{"formula": "CdTe4Zn3", "sg": "No. 215", "case": "Nd(Cd) center, Δμ at the growth limit of lowest defect ΔHf", "xc": "ML-r2SCAN+rVV10 with HSE06 band edges", "remark": "further charges may be stable", "ΔHf (EF = E_VBM + Eg/2) [eV]": 1.85}
{"formula": "HfOS", "sg": "P213", "case": "Br on S's site, in the growth that favours it most", "xc": "ML-r2SCAN with HSE06 band edges", "remark": "further charges may be stable", "ΔHf (EF = E_VBM + Eg/2) [eV]": 0.45}
{"formula": "BeP2", "sg": "No. 15", "case": "As(P) center", "xc": "an ML model of the study of a defect (r2SCAN, against HSE06's band edges)", "remark": "further charges may be stable", "ΔEf of the defect at midgap under optimal growth conditions for its formation [eV]": 0.16}
{"formula": "Cu2InS4V", "sg": "No. 40", "case": "Vac(In) center, Δμ at the growth limit of lowest defect ΔHf", "xc": "ML-r2SCAN with HSE06 band edges", "remark": "further charges may be stable", "ΔHf (EF = E_VBM + Eg/2) [eV]": 0.26}